Properties predicted by machine learning for possibly hypothetical materials.

Bi4 Mo2 Ni1 Sc1 (P-3m1) by ML-r²SCAN => highest plasma frequency 3.21 eV
Ba4 Hf3 N12 Sr8 (Fmmm) by ML-r2SCAN+rVV10 => volume 20.4 Å³ per atom
Ag2 Al1 Mn1 Te4 (I-4) by ML-r²SCAN => log moment slope with log volume 0.46
InTi6Te8 (P-3) by ML-r²SCAN => reflectance (633 nm) 39.7 %
C5H12BaCl2O11P2 (C2/m) by ML-r2SCAN with spin–orbit coupling => valence spin splitting coefficient α 0.0000 eV Å
ordered Zr2Si0.5Sn0.5 (P4/mcc) by ML-r²SCAN => resistivity times mean free path along worst axis 33.9 ×10⁻¹⁶ Ω m²
Al7 Cu5 In1 (Imm2) by ML-r²SCAN => interband ε2 (3 eV) 15.2
Ag1 Ir1 Nb1 Ta1 (C2/m) by ML-r²SCAN (remark: probably metallic, and in good metals electrons carry most of the heat) => minimum lattice thermal conductivity 0.788 W/(m K)
Na5PaSe5 (C2/m) by ML-r²SCAN => distance to the next valence band 0.026 eV
Mo1 Sn2 Ta8 (C2/m) by ML-r²SCAN => daylight through a 10 nm film 18.9 %
Ca4P6O19 (P-1), C on O's site by ML-r2SCAN with HSE06 band edges (remark: further charges may be stable) => transition level below conduction band (+1/0) 4.72 eV
ZnGa4Sb4Te (R3m) by ML-r2SCAN with spin–orbit coupling => valence spin splitting 0.00 meV
Ca5 Mg1 Te6 (Pc), at 300 K by ML-r2SCAN+rVV10 => four phonon percent of heat carrying phonons scattering 9.7
double perovskite Ba2ScSbO6 by ML-r²SCAN => electron density of states mass 0.87 m_e
Fm-3m LiF(100) on Ibam SiSe2(100) by ML-r2SCAN+rVV10 => interface dipole -0.09 eV
In3 Sc2 Se6 Y1 (C2/m), calcium-on-yttrium substitution (Ca_Y), in the growth that favours it most by ML-r2SCAN+rVV10 with HSE06 band edges (remark: further charges may be stable) => formation energy with Fermi level at valence band top (charge -1) 0.08 eV